Approximate values from a learned model for materials that may not exist

compound & symmetry & system & functional & remark & result \\
\hline
Rh$_{2}$Pt$_{3}$Sb$_{2}$ & C2/m, no. 12 & - & ML-r²SCAN & - & predicted bandgap 0.00 eV \\
Pt2Lu2O7 & Fd-3m & - & ML-r²SCAN, quasi-harmonic to first order & - & average linear CTE at 300 K (r2SCAN) 6.3 10⁻⁶/K \\
CaLuAgTe$_{3}$ & Pnma, no. 62 & 300 K & ML-r²SCAN+rVV10 & - & κ$_{L}$ (isotopically pure) 0.87 W m-1 K-1 \\
γ′-Cu$_{3}$Al(001)/cubic C(111) stack & - & - & ML-r²SCAN+rVV10 with HSE06 band edges & this method failed a lab check & Schottky barrier height for electrons 4.41 eV \\
LiMnFeO4 & Imma & - & ML-HSE06 & - & electronic part of the relative permittivity (ε$_{el}$) 4.91 \\
Ag$_{2}$BeSnSe$_{4}$ & I$\bar{4}$2m, no. 121 & S interstitial, growth conditions most conducive to defect formation & ML-r²SCAN+rVV10 with HSE06 band edges & further charges may be stable & formation energy (E$_{F}$ = E$_{g}$/2) 1.68 eV \\
Pb$_{2}$SiO$_{4}$ & P2$_{1}$/c, no. 14 & neutral O vacancy, oxygen-rich environment & ML-r²SCAN+rVV10 & - & defect formation enthalpy ΔH$_{f}$ 4.63 eV \\
tetragonal CoPt(101)/tetragonal Na$_{3}$PaF$_{8}$(001) stack & - & - & ML-r²SCAN+rVV10 with HSE06 band edges & this method failed a lab check & Schottky barrier height for electrons 1.93 eV \\
Zr$_{2}$ZnAl & I4/mmm, no. 139 & - & ML-r²SCAN & - & unscreened plasma frequency 4.19 eV \\
Mg$_{5}$P$_{3}$ & R$\bar{3}$m, no. 166 & - & ML-r²SCAN+rVV10 & - & formation enthalpy -0.64 eV per atom \\
67.5SiO$_{2}$-21.9P$_{2}$O$_{5}$-10.6Al$_{2}$O$_{3}$ glass (mol%) & - & - & ML-r²SCAN+rVV10 & a learned potential made the glass & modulus of elasticity 62 GPa \\
CuFeGaO4 & P21 & - & ML-r²SCAN+U and HSE06 & - & electronic part of the relative permittivity (ε$_{el}$) 4.51 \\
amorphous Ti65W27Hf8 oxide & - & - & ML-r²SCAN+rVV10 & a learned potential made the glass & modulus of elasticity 84 GPa \\
amorphous Hf61La21Sn18 oxide & - & - & ML-r²SCAN+rVV10 & a learned potential made the glass & modulus of elasticity 124 GPa \\
Ti2V3CoP4O20 & P21 & - & ML-r²SCAN+U & - & electron effective mass m* 25.1 m_e \\
single-layer PdSe$_{2}$ on a Ni(111) electrode & - & - & ML-r²SCAN+rVV10 with HSE06 band edges & this method failed a lab check & Schottky barrier height for electrons 1.03 eV \\
single-layer MoTe$_{2}$ on a Sb(0001) electrode & - & - & ML-r²SCAN+rVV10 with HSE06 band edges & this method failed a lab check & Schottky barrier height for electrons 0.35 eV \\
cubic KCl(100)/half-Heusler ZrCoBi(110) interface & - & - & ML-r²SCAN+rVV10 with HSE06 band edges & - & valence band offset of KCl with respect to ZrCoBi -4.96 eV \\
bilayer FeC$_{2}$N$_{2}$S$_{2}$ & - & - & ML-r²SCAN+rVV10 & this method failed a lab check & work of adhesion 0.217 J/m² \\
BaCuScTe$_{2}$Se & Cmcm, no. 63 & Mg at the Sc position & ML-r²SCAN+rVV10 with HSE06 band edges & further charges may be stable & acceptor level (0/1-) above E$_{v}$ 0.00 eV \\
Mn$_{3}$MoO$_{6}$(01$\bar{1}$2) surface & R$\bar{3}$, no. 148 & from the bulk band edges & ML-r²SCAN+U & - & E$_{vac}$ − E$_{VBM}$ 4.75 eV \\
InSnTe2 & R-3m & - & ML-r²SCAN & - & predicted bandgap 0.00 eV \\
Be$_{2}$GaC & P6$_{3}$/mmc, no. 194 & one beryllium and one gallium atom with their lattice sites swapped, charge: 0 & ML-r²SCAN & - & E$_{f}$ (close antisite pair) 0.93 eV \\
Si$_{0.67}$B$_{0.33}$O$_{1.223}$N$_{0.408}$ glass & - & - & ML-r²SCAN & a learned potential made the glass & static dielectric constant 4.43 \\
wurtzite-stannite Cu$_{2}$HgSiSe$_{4}$ & - & F at the Se position, growth conditions most conducive to defect formation & ML-r²SCAN with HSE06 band edges & further charges may be stable & formation energy (E$_{F}$ = E$_{g}$/2) 1.12 eV \\
ZnCdCu$_{2}$Se$_{3}$S & Cmm2, no. 35 & - & ML-r²SCAN+rVV10 & - & predicted bandgap 0.00 eV \\
HfNiSb & P$\bar{6}$m2, no. 187 & - & ML-r²SCAN & - & rigidity modulus 59 GPa \\
42.5Al$_{2}$O$_{3}$-50.7SiO$_{2}$-6.7Y$_{2}$O$_{3}$ glass (mol%) & - & - & ML-r²SCAN & a learned potential made the glass & energy of formation per atom -3.11 eV per atom \\
amorphous As51Al27La22 oxynitride with 40% N & - & - & ML-r²SCAN & a learned potential made the glass & energy of formation per atom -1.98 eV per atom \\
Ge$_{3}$MoSe$_{6}$ & P1, no. 1 & - & ML-r²SCAN+rVV10 & - & predicted bandgap 0.43 eV \\
AsTeSe$_{3}$ & P2$_{1}$/m, no. 11 & - & ML-r²SCAN+rVV10 & - & predicted bandgap 0.00 eV \\
Ba3SbAs & P41212 & - & ML-r²SCAN+rVV10 & - & rigidity modulus 12.9 GPa \\